Estimates, from a fitted model

Columns: ML-estimated a-axis length [Å]; ML-estimated highest zone-centre phonon frequency [cm-1]
AsNi₂Pt₃ (P4₃32, No. 212) | 6.67, 260
erbium aluminum boride ErAlB (P6/mmm, No. 191) | 3.656, 600
tin sulfide Sn₃S (R3̄c, No. 167) | 5.347, 200
MoSiTi (P6̄2m, No. 189) | 6.84, 440
TmMn₆Pb₆ intermetallic (P6/mmm, No. 191) | 5.815, 220
Ag₆F₂H₃KO (I4₁/a, No. 88) | 9.13, 1200
Ge₁₁SSm (I4/mmm, No. 139) | 8.56, 300
I41/acd ErAsS4 | 9.11, 440
TaNbGaB₀.₁C₀.₉ (P6₃mc, No. 186) | 3.101, 680
Co₆Ge₆Sc (P6/mmm, No. 191) | 5.110, 350
NbO₆RbSe (Fd3̄m, No. 227) | 9.62, 1000
P321 Ca3TeP2Pb3O14 | 9.37, 1100
Ga₅IO₃ (P6₃/mcm, No. 193) | 6.71, 610
MnIn₁₄Bi₁₁ intermetallic (I4₁/acd, No. 142) | 11.14, 150
lead cadmium fluoride Pb₀.₂₂Cd₀.₇₈F₂ (Fm3̄m, No. 225) | 5.999, 370
Ge₃Na₂S (P4₁32, No. 213) | 9.03, 320
lutetium bismuth oxide Lu₃Bi₅O₁₂ (Ia3̄d, No. 230) | 11.05, 670
Pr₄CoCd intermetallic (F4̄3m, No. 216) | 14.35, 170
I-43m Cu10Ag2Sb4S13 | 10.67, 340
BaFeNO (P6₃mc, No. 186) | 4.811, 780
F-43m ClO4 | 6.59, 1300
HN₂Ta (I4̄2d, No. 122) | 5.025, 2200
chromium potassium bismuth oxide Cr₂KBiO₈ (I4̄, No. 82) | 5.468, 900
silver potassium cadmium fluoride AgK₂Cd₂F₇ (I4/mmm, No. 139) | 5.337, 450
CsKMoO₉V₂ (P6₅, No. 170) | 9.06, 1000
I41/amd BeAg6IrF12 | 9.27, 740
P4/mbm CaHo2PdO5 | 6.91, 700
LaCo₃ intermetallic (Pm3̄m, No. 221) | 4.746, 260
Fd-3m TlV2Se4 | 10.80, 310
ScAu₃ intermetallic (R3̄m, No. 166) | 4.487, 200